Surrogate-model predictions for materials that may not exist

LuRu3 (Pbam) by ML-DFT (r2SCAN) => cohesive energy per atom 5.99 eV per atom
Al₃TlSe₆ (R-3, No. 148) by ML-r2SCAN+rVV10 => cohesive energy per atom 3.73 eV per atom
Hf32Ge15C (Cm) by ML-DFT (r2SCAN) => cohesive energy per atom 6.31 eV per atom
Ti₂C (I4₁/amd, No. 141) by ML-DFT (r2SCAN) => cohesive energy per atom 6.41 eV per atom
MgNiGa₂ (Cmcm, No. 63) by ML-DFT (r2SCAN) => cohesive energy per atom 3.34 eV per atom
Mg₂Rh₅SiC₂ (P4/mbm, No. 127) by ML-DFT (r2SCAN) => cohesive energy per atom 5.46 eV per atom
PdCu₃Zn₂ (Cmcm, No. 63) by ML-DFT (r2SCAN) => cohesive energy per atom 3.31 eV per atom
Sr₂ErReAg₃O₇ (Fm-3m, No. 225) by ML-DFT (r2SCAN) => cohesive energy per atom 5.11 eV per atom
Ca2BiGaS6 (P21/c) by ML-DFT (r2SCAN) => cohesive energy per atom 3.86 eV per atom
Zr₅TaC₆ (C2, No. 5) by ML-r2SCAN+rVV10 => cohesive energy per atom 7.95 eV per atom
KCd₂GaTe₄ (I-4, No. 82) by ML-r2SCAN+rVV10 => cohesive energy per atom 2.64 eV per atom
Ba2AcIn4B4N4 (P-6m2) by ML-DFT (r2SCAN) => cohesive energy per atom 5.06 eV per atom
WRu₉Zn₂ (I4/mmm, No. 139) by ML-DFT (r2SCAN) => cohesive energy per atom 5.55 eV per atom
ordered Si₁.₅Ge₀.₅S₃ (Amm2, No. 38) by ML-r2SCAN+rVV10 => cohesive energy per atom 4.29 eV per atom
Li₃FeS₆ (R-3, No. 148) by ML-DFT (r2SCAN) => cohesive energy per atom 3.43 eV per atom
HfNbSe₄ (P6₃/m, No. 176) by ML-DFT (r2SCAN) => cohesive energy per atom 5.03 eV per atom
CaYMg2Ga4 (R-3m) by ML-DFT (r2SCAN) => cohesive energy per atom 3.03 eV per atom
AlMo₃N₅ (P4/nmm, No. 129) by ML-DFT (r2SCAN) => cohesive energy per atom 5.58 eV per atom
BaAg₃Zn₂ (Cmcm, No. 63) by ML-DFT (r2SCAN) => cohesive energy per atom 2.45 eV per atom
MoPd2 (Pnma) by ML-DFT (r2SCAN) => cohesive energy per atom 4.72 eV per atom
RbLi4NbO5 (P-1) by ML-DFT (r2SCAN) => cohesive energy per atom 4.94 eV per atom
Al₂BiSb (P-4m2, No. 115) by ML-r2SCAN+rVV10 => cohesive energy per atom 3.30 eV per atom
LiMg₆ScS₈ (P4/mmm, No. 123) by ML-DFT (r2SCAN) => cohesive energy per atom 4.20 eV per atom
HfTiBr8 (C2) by ML-r2SCAN+rVV10 => cohesive energy per atom 3.75 eV per atom